a-Sb$_{21}$Te$_{47}$Se$_{32}$ (at.%) by ML-HSE06 hybrid DFT (remark: a learned potential made the glass) -> predicted gap without tail states 1.23 eV
a-SiO$_{2}$–Ta$_{2}$O$_{5}$ (93.6 mol% SiO$_{2}$, 6.4 mol% Ta$_{2}$O$_{5}$) by ML-r2SCAN meta-GGA (remark: a learned potential made the glass) -> predicted gap with tail states 4.57 eV
a-Ga$_{6}$Ge$_{50}$Se$_{4}$S$_{40}$ (at.%) by ML-HSE06 hybrid DFT (remark: a learned potential made the glass) -> predicted gap without tail states 1.85 eV
a-TiO$_{2}$–SiO$_{2}$–La$_{2}$O$_{3}$ (49.2 mol% TiO$_{2}$, 43.9 mol% SiO$_{2}$, 7 mol% La$_{2}$O$_{3}$) by ML-HSE06 hybrid DFT (remark: a learned potential made the glass) -> predicted gap with tail states 4.48 eV
amorphous Si80Zr20 oxynitride with 8% N by ML-HSE06 hybrid DFT (remark: a learned potential made the glass) -> predicted gap with tail states 4.68 eV
a-Ge$_{23}$As$_{36}$Te$_{41}$ (at.%) by ML-r2SCAN+D3 (remark: a learned potential made the glass) -> predicted gap without tail states 1.05 eV
a-Si$_{14}$As$_{26}$Te$_{40}$Se$_{20}$ (at.%) by ML-r2SCAN+D3 (remark: a learned potential made the glass) -> predicted gap without tail states 1.33 eV
a-Ga$_{5}$As$_{70}$Se$_{3}$S$_{22}$ (at.%) by ML-HSE06 hybrid DFT (remark: a learned potential made the glass) -> predicted gap without tail states 1.83 eV
amorphous As94Al6 oxynitride with 19% N by ML-r2SCAN meta-GGA (remark: a learned potential made the glass) -> predicted gap with tail states 2.64 eV
amorphous Sb93Sc7 oxynitride with 40% N by ML-HSE06 hybrid DFT (remark: a learned potential made the glass) -> predicted gap with tail states 2.50 eV
amorphous Si54Sr25Y21 oxynitride with 32% N by ML-HSE06 hybrid DFT (remark: a learned potential made the glass) -> predicted gap with tail states 4.20 eV
a-Ge$_{16}$Sb$_{13}$Te$_{14}$Se$_{57}$ (at.%) by ML-HSE06 hybrid DFT (remark: a learned potential made the glass) -> predicted gap without tail states 1.94 eV
a-Ge$_{24}$As$_{15}$Sb$_{8}$Se$_{53}$ (at.%) by ML-r2SCAN+D3 (remark: a learned potential made the glass) -> predicted gap without tail states 1.54 eV
a-SiO$_{2}$–MgO (91 mol% SiO$_{2}$, 9 mol% MgO) by ML-r2SCAN meta-GGA (remark: a learned potential made the glass) -> predicted gap with tail states 4.83 eV
a-Ga$_{19}$Si$_{9}$As$_{10}$Se$_{62}$ (at.%) by ML-r2SCAN+D3 (remark: a learned potential made the glass) -> predicted gap without tail states 1.83 eV
amorphous Si87Y10Al3 oxide by ML-r2SCAN meta-GGA (remark: a learned potential made the glass) -> predicted gap with tail states 4.98 eV
a-Ga$_{18}$Se$_{82}$ (at.%) by ML-r2SCAN+D3 (remark: a learned potential made the glass) -> predicted gap without tail states 1.30 eV
amorphous Ga56Se44 by ML-r2SCAN+D3 (remark: a learned potential made the glass) -> predicted gap without tail states 1.82 eV
amorphous Si53Sr29Y18 oxynitride with 17% N by ML-r2SCAN meta-GGA (remark: a learned potential made the glass) -> predicted gap with tail states 3.60 eV
a-Ga$_{8}$Ge$_{9}$Sb$_{13}$Se$_{70}$ (at.%) by ML-HSE06 hybrid DFT (remark: a learned potential made the glass) -> predicted gap without tail states 1.93 eV
a-Ga$_{9}$As$_{14}$Te$_{25}$Se$_{52}$ (at.%) by ML-r2SCAN+D3 (remark: a learned potential made the glass) -> predicted gap without tail states 1.20 eV
amorphous Si16Te68Se16 by ML-r2SCAN+D3 (remark: a learned potential made the glass) -> predicted gap without tail states 1.14 eV
a-Ge$_{27}$Si$_{8}$Sb$_{20}$Te$_{34}$Se$_{11}$ (at.%) by ML-HSE06 hybrid DFT (remark: a learned potential made the glass) -> predicted gap without tail states 1.37 eV
a-Ga$_{36}$Ge$_{20}$Se$_{44}$ (at.%) by ML-HSE06 hybrid DFT (remark: a learned potential made the glass) -> predicted gap without tail states 2.11 eV